ML-DFT-r2SCAN gives the (110) face of La₄SrI₄ (I4/m, no. 87) a surface energy of 0.33 J/m².

ML-DFT-r2SCAN predicts that the (10-10) face of Pt₂In₄Nb₉Ho (P6₃/mmc, no. 194) has a surface energy of 1.75 J/m².

ML-DFT-r2SCAN gives the (110) face of LaBa₂SbO₆ (Pn-3, no. 201) a surface energy of 1.12 J/m².

ML-DFT-r2SCAN predicts that the (100) face of Al₂Nb₂ScFe₃ (Pmmm, no. 47) has a surface energy of 2.03 J/m².

ML-DFT-r2SCAN predicts that the (001) face of Zn₂SrSi₂ (P4/nmm, no. 129) has a surface energy of 0.99 J/m².

ML-DFT-r2SCAN predicts that the (10-1) face of disodium tin trioxide (C2/m, no. 12) has a surface energy of 0.79 J/m².

ML-DFT-r2SCAN predicts that the (210) face of AlCoNb (Amm2, no. 38) has a surface energy of 2.50 J/m².

ML-DFT-r2SCAN predicts that the (0001) face of Au₃Ca₄ (R-3m, no. 166) has a surface energy of 0.53 J/m².